Estimates, from a fitted model

# ML-estimated band-gap energy [eV]; ML-estimated room-temperature thermal conductivity [W m⁻¹ K⁻¹]; ML-estimated heat of formation [eV/atom]; ML-estimated volume per atom V₀ [Å³ per atom]
Zn0.92Sb0.08O | 3.24 7.6 -1.75 12.24
Sr4P1.95As0.05O | 1.65 1.33 -1.75 26.1
LiTe₁.₉₅Se₀.₀₅In | 1.79 2.51 -0.70 31.9
BiAs0.7P0.3O4 | 3.53 1.62 -1.63 13.28
cesium aluminum sulfide Cs₄AlS₈ | 2.80 0.57 -1.14 32.5
thallium cadmium gallium telluride TlCd₄Ga₅Te₁₂ | 1.53 1.03 -0.45 31.6
Rb4CuP2Cl12 | 2.16 0.58 -1.45 28.2
Cs1 O3 Sb1 | 4.10 2.54 -1.84 18.60
BaHgGeS4 | 3.12 0.74 -1.04 26.3
Na2SnSb6S6O30 | 4.06 1.43 -1.58 14.29
RbScTe2 | 1.70 1.50 -1.43 33.6
orthorhombic Ca1 Ge1 O4 Sr1 (#33) | 5.19 2.25 -2.90 14.51
O4 Sb1 Sm1 | 4.13 5.2 -2.66 13.16
K0.95Rb0.05CuSnSe3 | 1.22 0.67 -0.69 27.4
Al5Ge(PbS3)4 | 2.44 0.83 -0.95 23.5
O21 Sb2 Sr7 Ta2 W2 | 3.42 1.05 -2.84 14.01
Br1 Pb1 S2 Sb1 | 1.77 0.59 -0.55 26.3
barium zirconium tungsten oxide BaZrWO₆ | 3.67 2.75 -3.05 14.69
Ag1 Ga3 S8 Si1 Zn1 | 3.24 1.13 -0.85 20.9
HRu₀.₉₇Nb₀.₀₃O₄ | 1.35 3.06 -0.81 13.59
WSe₀.₅Cl₄O₀.₅ | 2.03 1.04 -1.01 25.9
Cl2 Te1 | 2.32 1.22 -0.51 29.7
La2Ca3SrS2Se5 | 2.58 1.19 -2.28 26.7
europium bismuth sulfide EuBi₂S₄ | 1.01 0.84 -0.96 25.6